crystal, symmetry, functional, remark, result
R3m BaTiO3(11-20) on Cmcm FeAl6(001), -, ML-r2SCAN+rVV10, this method failed a lab check, work of separation (WoS) 1.75 J m⁻²
Cu4Zn3Ga, P4/mmm, ML-r2SCAN, -, ρ(300 K) 5.6 uOhm cm
Cd2In6Ir, C2/m, ML-r2SCAN, -, intraband plasma frequency 5.14 eV
"a-ZrO2–Co3Ru interface, with 4.5 interfacial O atoms per nm²", -, ML-r2SCAN, a learned potential made the glass; this method failed a lab check, "Φm,eff 4.91 eV"